Machine-learning estimates, not calculations

Ge, -1 state of vacancy-mediated Fe_Ge (V_Ge partner), diamond-cubic
functional: estimated r2SCAN
energy barrier for diffusion (excluding formation): 0.85 eV

α-Al2O3, Ag on Al's site next to Y on Al's site
functional: estimated HSE06
remark: shallow levels aren't counted
ε(+1/0) − E_V: 0.55 eV

zinc-blende GaP, substitutional Al on the Ga sublattice paired with a Fe interstitial
functional: surrogate HSE06
remark: shallow levels aren't counted
transition level above valence band (+1/0): 1.12 eV

4H-SiC, B on Si's site next to interstitial Ni
functional: ML-estimated HSE06
binding energy (positive if they attract) (Fermi level at the conduction band's bottom): 0.6 eV

α-quartz SiO2, Sn atom occupying a Si site paired with a C_i interstitial
functional: ML-predicted HSE06
remark: shallow levels aren't counted
E(+2/+1) − E_VBM: 2.08 eV

bixbyite In2O3 (Ia-3), Be on In's site next to Ti on In's site
functional: ML-estimated HSE06
remark: shallow levels aren't counted
+1/0 thermodynamic level (from VBM): 0.86 eV

crystalline InGaZnO4, with Ga and Zn ordered in rows, Li_Zn-W_Ga complex
functional: surrogate HSE06
fixed-charge binding energy (q = +1): 0.83 eV

A-type La2O3, nearest-neighbor pair of a F_O substitution and a C atom occupying a La site
functional: ML-estimated HSE06
binding energy associated with C_La(+2) + F_O(+1) → C_La–F_O(+3): 0.32 eV

anatase TiO2 (I41/amd), nearest-neighbour pair of Zn on the Ti sublattice and the La-on-Ti substitution
functional: surrogate HSE06
neutral binding energy: 0.79 eV

ceria (CeO2) (Fm-3m), substitutional Cl on the O site paired with Hf at a site normally held by Ce at nearest-neighbour distance
functional: ML-HSE06
remark: shallow levels aren't counted
+3/+1 ionization level above the VBM: 0.66 eV

β-Si3N4, B_Si-Mn_i pair
functional: ML-HSE06
reaction energy gain for B_Si(-1) + Mn_i(-1) → B_Si–Mn_i(-2): -0.08 eV

hafnon, HfSiO4, extra Cu atom between lattice sites in the first coordination shell of one Ga atom in place of a host Si atom
functional: ML-HSE06
binding energy (positive if they attract) (Fermi level at the valence band's top): 0.58 eV

monoclinic HfO2 (P21/c), extra, interstitial C atom beside Ta at a Hf site
functional: ML-predicted HSE06
remark: shallow levels aren't counted
+1/-1 charge-state transition energy above the VBM: 3.22 eV

rutile SnO2, Re occupying one Sn site next to the Ni interstitial
functional: ML-HSE06
binding energy (positive if they attract) (Fermi level at the valence band's top): -2.28 eV

β-Ga2O3, single P atom replacing O and Cl substituting for O on neighbouring sites
functional: ML-HSE06
reaction energy gain for Cl_O(+1) + P_O(-1) → Cl_O–P_O(0): 0.5 eV

zinc-blende ZnSe (F-43m), fluorine atom at an interstitial site beside a lithium atom occupying a zinc site
functional: ML-estimated HSE06
stabilization energy of the pair in Li_Zn(-1) + F_i(0) → Li_Zn–F_i(-1): 0.42 eV